Machine-learning estimates, not calculations

* monoclinic ZrO2 (P21/c), first-neighbour pair formed by a vacancy left by a missing Zr atom and one Mn atom in place of a host Zr atom: estimated HSE06 stabilization energy of the pair in Mn_Zr(-1) + v_Zr(-1) → Mn_Zr–v_Zr(-2) 0.67 eV
* anatase TiO2 (I41/amd), In on Ti's site next to S on O's site: surrogate HSE06 binding energy (positive if they attract) (In_Ti(-1) + S_O(+4) → In_Ti–S_O(+3)) 0.61 eV